Approximate values: calculated results with some random noise added.

The short answer is that the approximate HSE06 + spin-orbit coupling Ev(GaP0.9375Sb0.0625) - Ev(AlAs0.125P0.875) for the junction between GaPSb (Sb content 6.25%) and AlAsP (P content 87.5%) on a (001) GaAs0.1875P0.8125 substrate is 0.7 eV.
We report the approximate r2SCAN GB segregation free energy for Co-doped Ru at 700 K as -0.12 eV.
Approximate HSE06 + spin-orbit coupling Ec(In0.375Al0.625P) - Ec(GaAs0.4375P0.5625) for GaAs0.4375P0.5625/In0.375Al0.625P on GaP(001): -0.52 eV.
For diffusion of the Ca_{Zn}-Vac_{Zn} complex in zincblende ZnS (charge state -2) (remark: The r2SCAN search in 216 sites also met a path whose top is at only about 1.3 eV), we find the approximate r2SCAN energy barrier for three-dimensional migration to be about 1.87 eV.
For a nearest-neighbor Ba_{Hf}–Ba_{Hf} pair in baddeleyite-type HfO2, the metastable transition level (4−/3−) below Ec at the approximate HSE06 level of theory is about 3.71 eV.
If approximate r2SCAN (Ansatz) is used for a Σ3(111) grain boundary in Co with substitutional N at the tight site (4-fold supercell), the resulting segregation energy per defect is 0.53 eV.
